Machine-learning estimates, not calculations

When the RbIO₃(112̄0)/CdZnTe₂(100) [zincblende (110)] interface is calculated with ML-r2SCAN+rVV10, the work of separation is 0.58 J/m².
We ran ML-r2SCAN+rVV10 on the YAg(110)/DyH₂(110) interface and found that its work of separation is 1.8 J/m².
When the Be(101̄0)/cubic HfO₂(111) interface is calculated with ML-r2SCAN+rVV10 (remark: this method failed a lab check: work of separation), the work of separation is 0.97 J/m².
We ran ML-r2SCAN+rVV10 on rock salt-structured KCl(001) covered by Fe(110) (remark: this method failed a lab check: a work of adhesion's change between two substrates) and found that its work of separation is 0.44 J/m².
When MnP-structured NiGe(111) covered by Na(110) is calculated with ML-r2SCAN+rVV10 (remark: this method has passed no lab check, and failed one on pairs that react), the work of separation is 1.3 J/m².
We ran ML-r2SCAN+rVV10 on Au(001) on KCl(001) (rock salt structure) (remark: this method failed a lab check: a work of adhesion's change between two substrates) and found that its work of separation is 0.42 J/m².
When the Cu₃Au(100)/Hf(0001) interface is calculated with ML-r2SCAN+rVV10, the work of separation is 4.24 J/m².
When the Nb₅N₆(0001)/GeS(100) interface is calculated with ML-r2SCAN+rVV10 (remark: this method failed a lab check: work of separation), the work of separation is 1.91 J/m².
We ran ML-r2SCAN+rVV10 on Pm-3m TiRu(110) on P-6m2 WC(10-10) and found that its work of separation is 5.37 J/m².
We ran ML-r2SCAN+rVV10 on the Mg(0001)/Cr₃C(011) interface and found that its work of separation is 2.86 J/m².
When the SiC(110) (F4̄3m)/K₂Se₃(100) interface is calculated with ML-r2SCAN+rVV10, the work of separation is 1.03 J/m².
We ran ML-r2SCAN+rVV10 on Fm-3m NiSi2(111) on Pm-3m SrHg(100) and found that its work of separation is 2.18 J/m².
We ran ML-r2SCAN+rVV10 on the TiSi₂(021) (Cmcm)/Lu(0001) interface and found that its work of separation is 3.29 J/m².
When I4/mcm Fe2B(001) on P-3m1 SrZn2As2(0001) is calculated with ML-r2SCAN+rVV10 (remark: this method failed a lab check: work of separation), the work of separation is 2.2 J/m².
We ran ML-r2SCAN+rVV10 on the LiI(100)/CdP₂(100) interface and found that its work of separation is 0.35 J/m².
We ran ML-r2SCAN+rVV10 on the WC(112̄0)/NbRh₃(100) interface and found that its work of separation is 4.84 J/m².